Estimated by a model fitted to DFT

Fm-3m ScB12(110) on Pm-3m Sc3InN(110) by estimated r2SCAN+rVV10 → work of separation W_sep 3.5 J m-2
cubic Au(110) deposited on rhombohedral AlF₃(011̄2) by estimated r2SCAN+rVV10 (remark: this method failed a lab check: work of separation) → work of separation W_sep 0.4 J m-2
CuZn(110)/PdCoO₂(011̄2) (delafossite structure) by estimated r2SCAN+rVV10 (remark: this method has passed no lab check, and failed one on pairs that react) → work of separation W_sep 2.2 J m-2
hexagonal MoN(101̄0) deposited on cubic NdPt₂(100) by estimated r2SCAN+rVV10 → work of separation W_sep 3.4 J m-2
tetragonal CoGa₃(111) deposited on orthorhombic SrSn(010) by estimated r2SCAN+rVV10 → work of separation W_sep 1.2 J m-2
P4/mmm NbRu(111) on P2/c GdTaO4(001) by estimated r2SCAN+rVV10 (remark: this method failed a lab check: work of separation) → work of separation W_sep 2.3 J m-2
Im-3m Fe(110) on R-3m PdCoO2(0001) by estimated r2SCAN+rVV10 → work of separation W_sep 5.1 J m-2
cubic Li(100) deposited on rhombohedral NaLuS₂(101̄4) by estimated r2SCAN+rVV10 (remark: this method failed a lab check: work of separation) → work of separation W_sep 0.7 J m-2